Estimates, from a fitted model

# ML-estimated Hill shear modulus [GPa]; ML-estimated formation energy [eV/atom]; ML-estimated Debye temperature [kelvin]; ML-estimated volume per atom [Å³]
Gd1.6Dy0.4O3 (No. 206) is 61 -3.80 372 15.64
Fe1.88Cu0.12Sn20.2 (No. 227) is 23 -0.04 196 25.3
FeCoCr is 80 -0.03 461 11.72
Pb0.94Ge0.06 is 10 0.01 102 30.5
CaEr2Al2O7 is 110 -3.69 602 10.81
Nb2Si2S is 90 -0.85 470 15.69
CdCr2TiSb2 (No. 216) is 39 -0.25 260 19.48
Zr3SiC2 is 120 -1.01 595 14.82
Ti0.9Ga0.1 is 51 -0.15 406 17.16
Fe3Te is 33 -0.01 242 14.89
Cr3Si0.99Ge0.01 (No. 223) is 140 -0.29 704 11.76
Mn0.25Mg0.75 is 31 0.04 393 19.62
AgScCaTe3 is 21 -1.20 193 27.7
Mo3C2 is 160 -0.15 616 11.47
LaRh5 is 71 -0.26 316 17.38
Mg3Sb1.99Se0.01 is 16 -0.49 229 26.3